Machine-learning estimates, not calculations

surrogate HSE06 hybrid DFT run on cubic yttrium(III) oxide, strontium incorporated on the yttrium sublattice next to tellurium incorporated on the oxygen sublattice finished: pairing energy (isolated defects minus complex) for Fermi level in the middle of the gap = 0.31 eV
ML-predicted HSE06 hybrid DFT run on zinc-blende GaAs [F-43m], Hf on Ga's site next to interstitial O finished: pairing energy (isolated defects minus complex) for (Hf_Ga-O_i)[1+] formed from Hf_Ga[1+] + O_i[0] = 0.36 eV
estimated HSE06 hybrid DFT run on CuAu-I ordered InGaAs2, nitrogen incorporated on the arsenic sublattice next to silicon incorporated on the indium sublattice, alloy with ordered site occupancy finished: pairing energy (isolated defects minus complex) for (N_As-Si_In)[1-] formed from N_As[0] + Si_In[1+] + 2 e⁻ = -0.1 eV
estimated HSE06 hybrid DFT run on 4H-carborundum, indium incorporated on the carbon sublattice next to vanadium incorporated on the silicon sublattice finished: pairing energy (isolated defects minus complex) for (In_C-vanadium_Si)[1+] formed from In_C[0] + vanadium_Si[1+] = 1.43 eV
ML-predicted HSE06 hybrid DFT run on beta-gallia [C2/m, monoclinic], aluminum incorporated on the gallium sublattice next to a fluorine interstitial defect finished: pairing energy (isolated defects minus complex) for (Al_Ga-F_i)[1-] formed from Al_Ga[0] + F_i[1-] = 0.14 eV
ML-HSE06 hybrid DFT run on diamond-cubic Ge [Fd-3m], Na on Ge's site next to S on Ge's site finished: pairing energy (isolated defects minus complex) for Fermi level at the valence band maximum = 2.11 eV
surrogate HSE06 hybrid DFT run on hexagonal La2O3 [P-3m1], B on La's site next to Ga on O's site finished: pairing energy (isolated defects minus complex) for (B_La-Ga_O)[1+] formed from B_La[0] + Ga_O[1+] = 2.46 eV
ML-predicted HSE06 hybrid DFT run on monoclinic hafnium dioxide [P21/c, monoclinic], phosphorus incorporated on the hafnium sublattice next to sulfur incorporated on the oxygen sublattice finished: pairing energy (isolated defects minus complex) for (P_Hf-S_O)[1-] formed from P_Hf[1-] + S_O[0] = 1.41 eV